Surrogate-model predictions

## Ir (001) on YPO<sub>4</sub> (100) (zircon type)
surrogate r2SCAN+rVV10 results
remark: this method failed a lab check: a work of adhesion's change between two substrates
W<sub>sep</sub>: 0.97 J m⁻²

## cubic VN (100)/cubic PbTe (100) interface
surrogate r2SCAN+rVV10 results
remark: this method failed a lab check: work of separation
W<sub>sep</sub>: 0.64 J m⁻²

## Al (111) on VB (111) (CrB type)
surrogate r2SCAN+rVV10 results
remark: this method has passed no lab check, and failed one on pairs that react
W<sub>sep</sub>: 3.54 J m⁻²

## B2 VTc (110)/monoclinic MoO<sub>2</sub> (100) interface
surrogate r2SCAN+rVV10 results
W<sub>sep</sub>: 2.76 J m⁻²

## hexagonal YCu<sub>5</sub> (10-10)/cubic Fe (100) interface
surrogate r2SCAN+rVV10 results
W<sub>sep</sub>: 2.94 J m⁻²

## fcc Au (100)/tetragonal CoPt (101) interface
surrogate r2SCAN+rVV10 results
W<sub>sep</sub>: 2.89 J m⁻²

## C2221 Y3TaO7(010) on Pnma Sr3GeO(010)
surrogate r2SCAN+rVV10 results
W<sub>sep</sub>: 1.57 J m⁻²

## La (111) on LaInO<sub>3</sub> (010) (orthorhombic perovskite type)
surrogate r2SCAN+rVV10 results
remark: this method failed a lab check: a work of adhesion's change between two substrates
W<sub>sep</sub>: 3.94 J m⁻²

## cubic ScS (100)/cubic NbO (100) interface
surrogate r2SCAN+rVV10 results
W<sub>sep</sub>: 1.69 J m⁻²

## trigonal CaSb<sub>2</sub>O<sub>6</sub> (10-12)/tetragonal RbAgO (110) interface
surrogate r2SCAN+rVV10 results
W<sub>sep</sub>: 0.81 J m⁻²

## tetragonal ZrH<sub>2</sub> (101)/tetragonal LaOBr (001) interface
surrogate r2SCAN+rVV10 results
remark: this method failed a lab check: work of separation
W<sub>sep</sub>: 0.39 J m⁻²

## Pm-3m LaPd3(110) on P42/mnm IrO2(110)
surrogate r2SCAN+rVV10 results
W<sub>sep</sub>: 2.88 J m⁻²

## P6/mmm NdGa2(10-12) on Pm-3m TiRu(100)
surrogate r2SCAN+rVV10 results
W<sub>sep</sub>: 3.98 J m⁻²

## Rh (111) on TiSi<sub>2</sub> (010) (C54 structure)
surrogate r2SCAN+rVV10 results
remark: this method has passed no lab check, and failed one on pairs that react
W<sub>sep</sub>: 4.66 J m⁻²

## tetragonal Sn (110)/cubic Xe (111) interface
surrogate r2SCAN+rVV10 results
remark: this method failed a lab check: work of separation
W<sub>sep</sub>: 0.18 J m⁻²

## orthorhombic YSi (111)/cubic TiIr<sub>3</sub> (100) interface
surrogate r2SCAN+rVV10 results
W<sub>sep</sub>: 4.34 J m⁻²

## cubic HfB<sub>12</sub> (110)/tetragonal ZrSiSe (001) interface
surrogate r2SCAN+rVV10 results
W<sub>sep</sub>: 1.12 J m⁻²

## hexagonal BaAg<sub>5</sub> (0001)/tetragonal CoPt (001) interface
surrogate r2SCAN+rVV10 results
W<sub>sep</sub>: 2.62 J m⁻²

## R-3m Bi2GeTe4(0001) on I4/mcm BaTe2(100)
surrogate r2SCAN+rVV10 results
W<sub>sep</sub>: 0.37 J m⁻²

## CoAl (110) on Pb-terminated PbTiO<sub>3</sub> (100) (tetragonal perovskite type)
surrogate r2SCAN+rVV10 results
remark: this method failed a lab check: a work of adhesion's change between two substrates
W<sub>sep</sub>: 1.32 J m⁻²

## TiN (001) on HfO<sub>2</sub> (001) (tetragonal zirconia structure)
surrogate r2SCAN+rVV10 results
remark: this method failed a lab check: a work of adhesion's change between two substrates
W<sub>sep</sub>: 1.02 J m⁻²

## L10 MnPt (110)/anti-ThCr2Si2-type Gd<sub>2</sub>BiO<sub>2</sub> (101) interface
surrogate r2SCAN+rVV10 results
W<sub>sep</sub>: 2 J m⁻²

## Pb (111) on MoB<sub>2</sub> (01−12) (rhombohedral MoB<sub>2</sub> type)
surrogate r2SCAN+rVV10 results
remark: this method has passed no lab check, and failed one on pairs that react
W<sub>sep</sub>: 1.98 J m⁻²

## hexagonal WC (10-10)/rhombohedral Ni<sub>3</sub>Se<sub>2</sub> (10-11) interface
surrogate r2SCAN+rVV10 results
W<sub>sep</sub>: 2.15 J m⁻²